Estimates, from a fitted model

Each compound, then its ML-estimated thermal conductivity κ [W/(m K)]
Zn0.84Be0.04Mg0.12Se0.9S0.1 | 3.06
Cd4OSe2Te | 1.49
HoSbSe2Te | 0.78
Er2GeO5 | 3.56
Cr3Se | 5.5
SnMnNb | 5.6
CuSiSe3O9 | 2.78
Ga2Sr3SiGeSe10 | 0.70
SnSb3 | 14.5
CsNaAlI5 | 0.370
AgGa5S8 | 1.92
Cr3Ho3Rb6As25 | 1.12
HoSr4B3O10 | 1.56
Na0.7Cu0.75Ag0.25S2 | 1.15
hexagonal LiClO3 (space group P63) | 1.70
Pr3LaSb5 | 7.3
PbK2Cl4 | 0.73
LiY0.77Lu0.23F4 | 4.44
Cu2N2O | 2.31
RuS1.7Se0.3 | 13.2
tetragonal LiY0.6Lu0.4F4 (space group I41/a) | 4.35
NaCrAgS4 | 0.91
NbBaS3 | 2.20
KGdO2 | 4.79